Estimates, from a fitted model

Columns: ML-estimated fundamental gap [eV]; ML-estimated point of fusion [kelvin]; ML-estimated total thermal conductivity [W m⁻¹ K⁻¹]; ML-estimated Debye temperature [K]; ML-estimated formation enthalpy [eV/atom]
CaFeTeO | 1.63 1603 3.04 266 -1.67
ZnGa2O3.9N0.1 | 4.34 1918 7.9 546 -2.13
Ga6Li4Se11 | 3.04 1148 3.54 249 -1.00
In4HgAs4S | 0.35 1116 2.19 211 -0.29
Na2GePbS4 | 2.38 1053 0.92 219 -0.87
TlNd0.95Ru0.05SnS4 | 1.72 1102 0.68 202 -1.10
orthorhombic Li0.3Ag0.7InSe2 (Pna21, no. 33) | 1.56 1105 0.80 185 -0.62
RbCs2BiCl6 | 3.34 910 0.381 143 -1.79
GaSe0.6S0.4 | 2.27 1202 8.6 221 -0.96
Rb2PbBr5.8I0.2 | 2.22 803 0.353 118 -1.29
Cs2Cd0.22Hg5.78S7 | 1.65 959 0.473 147 -0.54
LiGaGe5Se12 | 2.12 878 1.14 201 -0.49
Li2ZrSe3 | 1.82 1332 1.42 259 -1.51
monoclinic K0.67Na0.33AsSe2 (Cc, no. 9) | 1.88 686 0.80 166 -0.65
Si2.75Ge0.25N4 | 5.18 2147 30.5 930 -1.17
Li2Gd2Bi2Se9 | 0.83 1145 0.70 191 -1.11